These calculated values have been blurred a little, so none is exact.

What does approximate HSE give for the (3−/2−) level's depth below the conduction band minimum of a defect pair of a Si vacancy and Li at an interstitial site in α-quartz SiO2 (remark: the atom fills the vacancy; v_Si–Li_i(-3) may not be converged)? about 2.7 eV.
For a defect pair of a Ge-on-Ga substitution and a P-on-N substitution in hexagonal GaN, the approximate HSE association energy (energy cost of separating the pair) for neutral defects is -0.08 eV.
When monolayer GaS on TiN(110) (remark: the sheet didn't stay whole) is treated with approximate r2SCAN+rVV10, the unrelaxed interfacial cleavage energy is about 2.01 J/m2.
If you need the valence band step from the top layer to the bottom layer for the MoSi2N4/PtSSe vdW heterojunction (remark: this method failed a lab check: barrier for holes), approximate r2SCAN+rVV10 with HSE06 band edges gives about -0.01 eV.
Approximate HSE predicts the association energy (energy cost of separating the pair) for neutral defects for a defect pair of a Sc-on-Mg substitution and a Mg vacancy in magnesium oxide MgO (Fm-3m, cubic) to be 6.70 eV.
For the Co host with I solute at T = 750 K, the approximate r²SCAN minimum segregation energy is about -1.6 eV.
As for Ag(111) on Li2SiO3(100) (lithium metasilicate structure), the electron barrier height with approximate r2SCAN+rVV10 with HSE06 band edges comes out at 3.5 eV.
